Approximate values: calculated results with some random noise added.

When the a-Al$_{0.8}$Ca$_{0.2}$O$_{1.4}$/GaP heterojunction (remark: a learned potential made the glass; this method failed its lab check) is treated with approximate r²SCAN with hybrid band edges, the hole injection barrier is 2.7 eV.
For a system consisting of Hf5Ge3 on Ge(110), the approximate r²SCAN with HSE06 band edges hole Schottky barrier is -0.04 eV.
Approximate r²SCAN with HSE06 band edges predicts the hole Schottky barrier for a TiN/ZnO(10$\bar{1}$0) Schottky junction (remark: this method failed its lab check) to be 2.77 eV.
Density functional theory with approximate r²SCAN with HSE06 band edges puts the hole Schottky barrier for a-SiO$_{2}$ with a Pd$_{3}$Sr overlayer (remark: a learned potential made the glass; doubtful) at 5.79 eV.
